Output of a DFT surrogate for real and hypothetical materials (not first-principles results)

Calculations on Ag₂TiCl₆ in P3̄1m, trigonal with ML-r2SCAN yield a predicted band gap of 1.23 eV.
Calculations on Cu₂NiSn₃S₈ in P2₁, monoclinic with ML-r2SCAN yield a predicted band gap of 0.55 eV.